| Crystal | Symmetry | Functional | Optical absorption edge at 10 μm⁻¹ (direct transitions only) [eV] |
|---|---|---|---|
| NaAsXeF12 | Cc | ML-r2SCAN+rVV10 shifted to the HSE06 gap | 5.84 |